The numbers that follow are not calculations or measurements: all are machine-learned estimates of what the specified method would give. Some random noise has been added.

Question: For the Au interstitial at the Ge (110) face beneath a layer of NbSi2 (CrSi2 type) (remark: an idealized interface), what is the segregation energy (minimum dopant energy over interface sites minus its energy within the semiconductor) in ML-predicted DFT (r2SCAN)? Answer: about -2.81 eV.
For reference, the ML-predicted DFT (r2SCAN) best-site segregation energy for a single Be atom replacing Si at the plane of contact between Nb (bcc) and SiGe (110) (remark: an idealized interface) is -1.1 eV.
The ML-predicted DFT (r2SCAN) result for the segregation energy per dopant atom of the NiGe/Si (111) heterointerface hosting Ta at an interstitial site (remark: an idealized interface) is about -2.6 eV.
The ML-predicted DFT (r2SCAN) value of the best-site segregation energy (interface minus semiconductor interior) for the Al_i defect in the interfacial region of Ti2Pd3/SiGe (001) (remark: an idealized interface) is -2.9 eV.
We report the ML-predicted DFT (r2SCAN) segregation energy per atom (most stable interface position minus a position inside the semiconductor) for Sb on a host lattice site placed at the Re-on-Si (111) interface (remark: an idealized interface) as about -0.4 eV.
The ML-predicted DFT (r2SCAN) number for the interface segregation energy of the Ti interstitial at the interface between Zr5Ge3 and Si (110) (remark: an idealized interface) is -2.4 eV.
ML-predicted DFT (r2SCAN) predicts the segregation energy (dopant energy at the best interface site minus that inside the semiconductor) for the ZrMo2/Si (110) interface with one Al atom in place of a host Si atom (remark: an idealized interface) to be about -1.50 eV.
The dopant segregation energy (positive if the dopant prefers the semiconductor interior to every interface site) for an extra O atom between lattice sites at the plane of contact between Ga2O3 and Si3Ge (001) (remark: an idealized interface; a learned potential made the glass), according to ML-predicted DFT (r2SCAN), is -0.9 eV.
The interface segregation energy (referenced to the dopant inside the semiconductor, negative if the best interface site attracts it) obtained with ML-predicted DFT (r2SCAN) for interstitial N at the interface that Si (110) forms with ErSi (CrB type) (remark: an idealized interface) is -2.9 eV.
